Surrogate-model predictions

R-3m LaSb5O12(10-14) on top of Ama2 Sr2SnS4(010) / estimated r2SCAN+rVV10 / work of separation: 0.88 J/m²
P63/mmc Os(10-10) on top of P6/mmm CoSn(10-10) / estimated r2SCAN+rVV10 / work of separation: 4.78 J/m²
R-3m Ba3As2O8(01-12) on top of Pnma GdGaO3(001) / estimated r2SCAN+rVV10 / work of separation: 1.62 J/m²
Pm-3m SrTl(110) on top of Cmcm TiSi2(021) / estimated r2SCAN+rVV10 / work of separation: 1.67 J/m²